# Learned estimates of DFT results for possibly hypothetical materials (not first-principles results)

Formula	Symmetry	Case	Method	Remark	Result
MgCuAs	P63mc	-	ML-HSE06	-	predicted band gap 0.12 eV
CdS/In0.875Al0.125P on InAs(001)	-	-	ML-HSE06 + SOC	this method failed a lab check	Ev(CdS) - Ev(In0.875Al0.125P) -0.85 eV
amorphous Ge33As29Te27Se11	-	-	ML-HSE06	a learned potential made the glass	predicted bandgap without tail states 1.43 eV
Mg2SiO4	Pnma	Si and Mg on each other's sites, charge: 0	ML-r²SCAN	-	antisite pair formation energy (nearby sites) 4.45 eV
Li(110) on SrSnO3(001)	-	-	ML-r2SCAN+rVV10	this method failed a lab check	work of separation 2.62 J/m2
NaMg3SbO6	C2	T = 300 K	ML-r²SCAN	-	lattice thermal conductivity without isotope scattering 7.7 W m-1 K-1
CuPd(110) on BeO(10−10) (wurtzite structure)	-	-	ML-r2SCAN+rVV10	this method failed a lab check	work of separation 0.88 J/m2
Ge0.25Si0.75/In0.1875Al0.6875Ga0.125P heterojunction, coherently strained to (110)-oriented Si	-	-	ML-HSE06 + SOC	this method failed a lab check	Ev(Si0.75Ge0.25) - Ev(In0.1875Al0.6875Ga0.125P) 0.72 eV